Estimated by a model fitted to DFT

Calculations on the Nb3Si2(100)/Pd3Te2(010) interface with estimated r2SCAN+rVV10 yield a separation work of 3.42 J m-2.

Calculations on the Co2MnGa(110)/HoHg(100) interface with estimated r2SCAN+rVV10 yield a separation work of 3.15 J m-2.

Calculations on I4/mmm TiH2(101) on P63/mmc Mg(0001) with estimated r2SCAN+rVV10 yield a separation work of 1.79 J m-2.

Calculations on the AlB2(0001)/RbSmO2(0001) interface with estimated r2SCAN+rVV10 (remark: this method failed a lab check: work of separation) yield a separation work of 0.54 J m-2.

With estimated r2SCAN+rVV10, we obtain for the PtIn2(110)/In(101) interface a separation work of 1.44 J m-2.

Calculations on the Mn2Au(103)/rhombohedral BaTiO3(11-20) interface with estimated r2SCAN+rVV10 (remark: this method failed a lab check: work of separation) yield a separation work of 1.43 J m-2.

Calculations on the Fe3Si(111)/Mo3Si(100) interface with estimated r2SCAN+rVV10 yield a separation work of 4.74 J m-2.

With estimated r2SCAN+rVV10, we obtain for the In(101)/Sc5Si3(10-10) interface a separation work of 2.22 J m-2.

With estimated r2SCAN+rVV10, we obtain for the Cu(111)/Mg2Sn(110) interface (remark: this method failed a lab check: work of separation) a separation work of 1.97 J m-2.

With estimated r2SCAN+rVV10, we obtain for the Ir(111)/AgAlSe2(110) interface (remark: this method failed a lab check: work of separation) a separation work of 1.96 J m-2.

With estimated r2SCAN+rVV10, we obtain for the Fe(110)/Pt2B(10-10) interface a separation work of 4.41 J m-2.

Calculations on the KHoS2(10-14)/ZnGeN2(010) interface with estimated r2SCAN+rVV10 yield a separation work of 0.86 J m-2.